Surrogate-model predictions

## CuPN2 (110) [I-42d] on top of AlN (10-10) [P6_3mc]
ML-estimated r2SCAN+rVV10 results
work of separation: 1.9 J/m^2

## P63/mcm Ti5Si3(10-11) on Pnma Ni2Si(101)
ML-estimated r2SCAN+rVV10 results
work of separation: 4.4 J/m^2

## RbDyO2 (10-14) [R-3m] on top of ZnTe (110) [F-43m]
ML-estimated r2SCAN+rVV10 results
work of separation: 0.5 J/m^2

## CoGa (110) [Pm-3m] on top of ZrS2 (0001) [P-3m1]
ML-estimated r2SCAN+rVV10 results
remark: this method failed a lab check: work of separation
work of separation: 0.7 J/m^2

## ZrH2 (101) [I4/mmm] on top of InGa3N4 (010) [Cm] [wurtzite (11-20)]
ML-estimated r2SCAN+rVV10 results
remark: this method failed a lab check: work of separation
work of separation: 2.1 J/m^2

## Ag (110) [Fm-3m] on top of Nb2B3 (010) [Cmcm]
ML-estimated r2SCAN+rVV10 results
work of separation: 2.6 J/m^2

## BN (0001) [P6_3/mmc] on top of BaMg2As2 (0001) [P-3m1]
ML-estimated r2SCAN+rVV10 results
work of separation: 0.3 J/m^2

## Ti2InN (10-10) [P6_3/mmc] on top of TiW (110) [Fd-3m] [bcc (110)]
ML-estimated r2SCAN+rVV10 results
work of separation: 2.2 J/m^2

## HfSe3 (001) [P2_1/m] on top of TiO2 (112) [I4_1/amd]
ML-estimated r2SCAN+rVV10 results
work of separation: 0.3 J/m^2

## P-3m1 Ta2C(10-10) on P63/mmc Co(10-11)
ML-estimated r2SCAN+rVV10 results
work of separation: 5 J/m^2

## TiSi2 (010) [Fddd] on top of YOF (0001) [R-3m]
ML-estimated r2SCAN+rVV10 results
remark: this method failed a lab check: work of separation
work of separation: 0.6 J/m^2

## V (100) [Im-3m] on top of NbGe2 (10-10) [P6_222]
ML-estimated r2SCAN+rVV10 results
work of separation: 3.8 J/m^2

## Pnma Cr3C2(100) on Pm-3m KMgF3(100)
ML-estimated r2SCAN+rVV10 results
remark: this method failed a lab check: work of separation
work of separation: 1 J/m^2

## CoSi (100) [P2_13] on top of SnS2 (0001) [P-3m1]
ML-estimated r2SCAN+rVV10 results
remark: this method failed a lab check: work of separation
work of separation: 1 J/m^2

## P6/mmm NbAu2(10-11) on Fm-3m Rb2O(111)
ML-estimated r2SCAN+rVV10 results
remark: this method failed a lab check: work of separation
work of separation: 0.7 J/m^2

## AuSn (10-10) [P6_3/mmc] on top of KN3 (112) [I4/mcm]
ML-estimated r2SCAN+rVV10 results
remark: this method failed a lab check: work of separation
work of separation: 0.4 J/m^2

## TaN (11-20) [P-62m] on top of Nb (100) [Im-3m]
ML-estimated r2SCAN+rVV10 results
work of separation: 3.9 J/m^2

## LiTl (100) [Pm-3m] on top of KMgH3 (100) [Pm-3m]
ML-estimated r2SCAN+rVV10 results
remark: this method failed a lab check: work of separation
work of separation: 0.4 J/m^2

## Ag (111) [Fm-3m] on top of FePd (101) [P4/mmm]
ML-estimated r2SCAN+rVV10 results
work of separation: 2.6 J/m^2

## AcH2 (110) [Fm-3m] on top of Ag2F (01-11) [P-3m1]
ML-estimated r2SCAN+rVV10 results
work of separation: 2.9 J/m^2

## Fd-3m LuRh2(110) on Fm-3m CoSi2(110)
ML-estimated r2SCAN+rVV10 results
work of separation: 4.2 J/m^2

## Ru(0001) on Sr-ended SrVO3(001) (cubic perovskite structure)
ML-estimated r2SCAN+rVV10 results
remark: this method has passed no lab check, and failed one on pairs that react
work of separation: 1.3 J/m^2

## WC (10-11) [P-6m2] on top of TiO2 (101) [I4_1/amd]
ML-estimated r2SCAN+rVV10 results
remark: this method failed a lab check: work of separation
work of separation: 2.2 J/m^2

## I4/m Hf5Te4(100) on P63/mmc V2GaC(0001)
ML-estimated r2SCAN+rVV10 results
work of separation: 2.1 J/m^2